Machine-learning estimates, not calculations

When the nearest-neighbour pair of the F_S substitutional defect and the Si-on-Mo substitution in 2H-MoS2 (P63/mmc) is calculated with surrogate HSE06 (remark: shallow levels aren't counted), the transition level for -1/-2 relative to the VBM is 1.42 eV.
We ran ML-HSE06 on one Ni atom in an interstitial position immediately neighbouring Ba at a site normally held by Hf in monoclinic HfO2 (remark: shallow levels aren't counted) and found that its thermodynamic +3/+2 level above the valence band is 0.65 eV.
When a nearest-neighbor pair of substitutional O on the As sublattice and O replacing an As atom in zinc-blende GaAs (F-43m) is calculated with surrogate HSE06 (remark: shallow levels aren't counted), the +2/0 charge-state transition energy above the VBM is 0.48 eV.
We ran ML-predicted HSE06 on the Fe_Si substitutional defect in the first coordination shell of the Si vacancy in beta-Si3N4 (remark: shallow levels aren't counted) and found that its 0/-1 charge-state transition energy above the VBM is 1.07 eV.